Machine-learning estimates, not calculations

Crystal	Method	Work of separation [J/m²]
tetragonal titanium trialuminide (001)/MAX-phase V₂GaC(0001)	surrogate r2SCAN+rVV10	4.41
hexagonal Hf₅Ge₃(10-11)/monoclinic zirconium tritelluride (001)	surrogate r2SCAN+rVV10	1.98